| Compound | Space group | Method | CBM effective mass [m₀] |
|---|---|---|---|
| Co2InAlO6 | P-1 | ML-r2SCAN+U | 2.53 |
| PuCaF<sub>6</sub> | P-31m | ML-r2SCAN+U+rVV10 | 36 |
| La<sub>2</sub>CeTeH<sub>3</sub>Se<sub>2</sub> | Imm2 | ML-r²SCAN | 1.36 |
| BaMn<sub>12</sub>CdCo<sub>9</sub>O<sub>44</sub> | P3m1 | ML-r2SCAN+U | 8.9 |
| Ag<sub>2</sub>MnTe<sub>2</sub> | F-43m | ML-r²SCAN | 0.206 |
| Cd<sub>4</sub>ZnSe<sub>5</sub> | Pnma | ML-r2SCAN, without spin-orbit coupling, over all directions | 0.119 |
| SnGe<sub>7</sub>Se<sub>8</sub> | R3m | ML-r2SCAN+rVV10 | 0.29 |
| MgGe(PO<sub>4</sub>)<sub>2</sub> | C2/m | ML-r²SCAN | 0.58 |
| Cu2MgGe4O12 | P-1 | ML-r²SCAN | 5.6 |
| AgCuAl<sub>2</sub>Se<sub>4</sub> | P-6m2 | ML-r²SCAN | 0.215 |
| Tl<sub>6</sub>CdF<sub>8</sub> | R-3 | ML-r²SCAN | 0.84 |
| FeTiPt<sub>4</sub>O<sub>12</sub> | C2 | ML-r2SCAN+U | 4.5 |
| Mg<sub>2</sub>HgTe<sub>3</sub> | P6<sub>1</sub> | ML-r²SCAN | 0.178 |
| Rb<sub>2</sub>NpI<sub>4</sub>Br<sub>2</sub> | C2/m | ML-r2SCAN+rVV10 | 12.4 |
| antimony pentasulfide | Fdd2 | ML-r2SCAN+rVV10 | 1.04 |
| beryllium dinitride | Pa-3 | ML-r2SCAN, without spin-orbit coupling, over all directions | 0.89 |